According to ML-r²SCAN, C6 Hf5 Sc1 in C2/m, no. 12 has a DOS(E_F) (with SOC) of 0.217 per eV per atom. According to ML-r²SCAN+rVV10, Ba1 La3 Se4 in Cmmm, no. 65 has a DOS(E_F) (with SOC) of 0.498 per eV per atom. At the ML-r²SCAN level, Bi4 Ga3 Hf2 Sc10 in Pmm2, no. 25 shows a DOS(E_F) (with SOC) of 0.610 per eV per atom. At the ML-r²SCAN level, Mg1 N1 Sn1 Th2 in P4/mmm, no. 123 shows a DOS(E_F) (with SOC) of 0.558 per eV per atom. At the ML-r²SCAN level, Al5 Mg1 Ni6 in Immm, no. 71 shows a DOS(E_F) (with SOC) of 0.441 per eV per atom. According to ML-r²SCAN, Ca2AgIr4Sn3 in P-4m2 has a DOS(E_F) (with SOC) of 0.409 per eV per atom. At the ML-r²SCAN+rVV10 level, Ba5 La5 Pd4 Rh2 in Pbam, no. 55 shows a DOS(E_F) (with SOC) of 0.68 per eV per atom. According to ML-r²SCAN, Hf5 N18 O12 Ta12 V8 in P21/m, no. 11 has a DOS(E_F) (with SOC) of 0.183 per eV per atom.